YGe$_3$ (010) contact on BiScO$_3$ (010) by ML-r2SCAN+rVV10 with HSE06 band edges (remark: this method failed a lab check) → electron barrier 0.51 eV
P6/mmm TaB2(10-12) on Pmn21 Cu2ZnSiS4(110) by ML-r2SCAN+rVV10 with HSE06 band edges (remark: this method failed a lab check) → electron barrier 1.43 eV
V$_5$Si$_3$ (101) contact on Sr$_2$Si (100) by ML-r2SCAN+rVV10 with HSE06 band edges (remark: this method failed a lab check) → electron barrier 0.08 eV
Ti (10$\bar{1}$0) contact on ZnCN$_2$ (110) by ML-r2SCAN+rVV10 with HSE06 band edges (remark: this method failed a lab check) → electron barrier 2.13 eV
Ti$_3$Se$_4$ (10$\bar{1}$0) contact on Cu$_2$ZnSiS$_4$ (010) by ML-r2SCAN+rVV10 with HSE06 band edges (remark: this method failed a lab check) → electron barrier 1.08 eV
Ta$_2$C (0001) contact on BiOF (001) by ML-r2SCAN+rVV10 with HSE06 band edges (remark: this method failed a lab check) → electron barrier 0.70 eV
FeCo (110) contact on Ge (100) by ML-r2SCAN+rVV10 with HSE06 band edges (remark: this method failed a lab check) → electron barrier 0.65 eV
MoC (11$\bar{2}$0) contact on CaZn$_2$As$_2$ (0001) by ML-r2SCAN+rVV10 with HSE06 band edges (remark: this method failed a lab check) → electron barrier 0.70 eV
Pd (111) contact on CaMg$_2$Sb$_2$ (0001) by ML-r2SCAN+rVV10 with HSE06 band edges (remark: this method failed a lab check) → electron barrier 0.65 eV
CoSi (100) contact on AlP (110) by ML-r2SCAN+rVV10 with HSE06 band edges (remark: this method failed a lab check) → electron barrier 0.85 eV
C2/m TaAs2(100) on P63/mmc InSe(0001) by ML-r2SCAN+rVV10 with HSE06 band edges (remark: this method failed a lab check) → electron barrier 0.02 eV
Cmce Ga(001) on P21/c La2SiO5(010), fit 2 by ML-r2SCAN+rVV10 with HSE06 band edges (remark: this method failed a lab check) → electron barrier 2.31 eV